Estimates, from a fitted model

# ML-estimated static dielectric constant; ML-estimated Young modulus [GPa]; ML-estimated thermal conductivity k [W/(m K)]; ML-estimated highest phonon frequency [cm⁻¹]; ML-estimated volume per atom [Å³]
BrISr = 8.9 29.2 0.74 148 35.2
SrCo₀.₉₈Ni₀.₀₂O₂ = 12.5 115 3.13 632 14.28
Bi₂FeO₄ = 20.5 67 1.93 629 15.49
Cl₂O₆Sr₃W₂ = 13.3 110 2.47 767 16.06
Pb1.14Sr0.86TiNbO6.5 = 351 150 1.37 867 13.00
Cs₄N₂O₁₀Se = 6.1 21.0 0.72 1357 19.44
Sr11C2N10 = 15.9 56 2.13 1712 19.53
BeO₇Si₂Sr₂ (P-42₁m, no. 113) = 7.9 143 2.70 1076 12.81
Ga₀.₂₈Fe₀.₇₂PO₄ = 8.9 124 4.33 1217 11.89
Cl₆HoI₃Zn₃ = 6.2 18.9 0.65 338 31.2
Sr₂Mg₀.₉₁Mn₀.₀₉WO₆ = 19.3 191 3.47 866 12.40
Na2SrHfTa2O9 = 37.9 176 1.73 883 13.10
As₃BPr₃Sb = 22.4 100 3.03 533 24.5
As₄K₂O₁₄Zn₃ = 8.2 66 2.01 959 14.32
Cu0.5Cd0.5Cl2 = 6.7 26.6 1.20 329 23.4
Co₂Cr₂O₈Pb = 11.8 79 2.19 904 12.98
B₁₀K₂O₁₇Rb₂ = 5.1 59 2.70 1567 12.46
Ag₂CaO₄Si = 11.1 61 1.59 890 13.24
BaO₈TiV₂ = 18.6 91 2.29 969 14.86
CaSn(SiO3)3 = 7.5 160 3.40 1091 12.61
H₂₄MgO₁₈V₂ = 5.5 34.4 1.61 3154 8.82
BiNaO₈S₂ = 18.6 64 1.45 1163 13.11
Ba₃Ca₀.₉₇Sr₀.₀₃Nb₂O₉ = 44.2 187 2.18 814 14.70
Ba₂Ho₀.₉₂Yb₀.₀₈NbPr₀.₀₁₈O₆.₀₄ = 40.8 210 2.79 810 15.02